ML-r2SCAN+rVV10 and r2SCAN gives CdZnTeS in I2₁2₁2₁ a single-crystal elastic constant C33 of 76 GPa. ML-r2SCAN predicts that Nb₂VMo₃ in P4/mmm has a single-crystal elastic constant C33 of 382 GPa. ML-r2SCAN gives SrCuBS₄ in P4₂/mnm a single-crystal elastic constant C33 of 82 GPa. ML-r2SCAN predicts that BaCaS₂ in Pna2₁ has a single-crystal elastic constant C33 of 58 GPa. ML-r2SCAN predicts that HfNbCu₂B₄ in P4mm has a single-crystal elastic constant C33 of 376 GPa. ML-r2SCAN gives La₃Rh₂Pt in R3̄m a single-crystal elastic constant C33 of 112 GPa. ML-r2SCAN+rVV10 predicts that TlUTiS5 in Pmma has a single-crystal elastic constant C33 of 65 GPa. ML-r2SCAN+rVV10 predicts that KF in P4/nmm has a single-crystal elastic constant C33 of 60 GPa.